Task: estimate the ML-r2SCAN+rVV10 result for amorphous Si55B28Y10Li7 oxide (remark: a learned potential made the glass).
Answer: formation energy -2.92 eV/atom

Q: What does ML-r2SCAN give for the (001) surface of Fe2Co3Cu3AgPt2 [C2/m]?
A: The E$_{vac}$ − E$_{F}$ is 4.33 eV.

Task: estimate the ML-r2SCAN result for a dilute Cr solute in Ga [I41/amd].
Answer: heat of solution ΔH$_{sol}$ from the pure element 0.33 eV

Q: What does ML-r2SCAN give for silver bismuth diselenide (AgBiSe$_{2}$) [#227]?
A: The E$_{f}$ is -0.32 eV/atom.

Task: estimate the ML-r2SCAN with HSE06's shift result for non-crystalline 59.6SiO$_{2}$-34MgO-6.4B$_{2}$O$_{3}$ (mol%) (remark: a learned potential made the glass; this method failed a lab check).
Answer: predicted optical band gap (Tauc) 6.38 eV

Task: estimate the ML-r2SCAN result for the (101) surface of barium strontium fluoride (BaSrF$_{4}$) [#123].
Answer: E$_{surf}$ 0.45 J/m^2

Q: What does ML-PBEsol give for barium bismuth oxide (BaBiO$_{3}$) [#14]?
A: The bulk modulus B$_{0}$ is 109 GPa.

Q: What does ML-r2SCAN give for the Nd–Ga antisite pair in neodymium iron gallium sulfide (Nd$_{3}$FeGaS$_{7}$) [#173] (charge: 0)?
A: The energy required to interchange two atoms on nearby lattice sites is 2.84 eV.

Task: estimate the ML-r2SCAN+rVV10 result for non-crystalline 94.2Al$_{2}$O$_{3}$-5.8HfO$_{2}$ (mol%) (remark: a learned potential made the glass).
Answer: ρ 3.45 g/cm^3

Q: What does ML-r2SCAN give for a dilute Rh impurity in α-chromium metal?
A: The heat of solution ΔH$_{sol}$ from the pure element is 0.19 eV.

Task: estimate the ML-r2SCAN+rVV10 result for bilayer FeCoTe4 (remark: this method failed a lab check).
Answer: separation energy per unit area 0.566 J/m^2

Q: What does an ML model of the study of a defect (r2SCAN+rVV10, against HSE06's band edges) give for an interstitial carbon atom (C$_\text{i}$) in mercury cadmium telluride (Hg$_{3}$CdTe$_{4}$) [#215] (remark: further charges may be stable)?
A: The defect formation energy E$_{f}$ (E$_{F}$ at midgap, most favorable chemical potentials) is 4.27 eV.

Q: What does ML-r2SCAN give for the (10$\bar{1}$1) surface of intermetallic Ac$_{5}$Ni$_{3}$ [#193]?
A: The E$_{vac}$ − E$_{F}$ is 2.68 eV.

Task: estimate the ML-r2SCAN with HSE06 band edges result for an arsenic vacancy defect (VAs) in MgAs$_{2}$O$_{6}$ [#136] (remark: further charges may be stable).
Answer: (1+/0) CTL above the VBM 1.08 eV

Task: estimate the ML-r2SCAN result for Ba3MgIrO6 [C2/c] (at 300 K).
Answer: lattice contribution to thermal conductivity in the isotopically pure limit 3.22 W/mK

Task: estimate the ML-r2SCAN result for terbium platinum germanide (TbPt2Ge2) [P4/nmm].
Answer: bulk modulus B$_{0}$ 147 GPa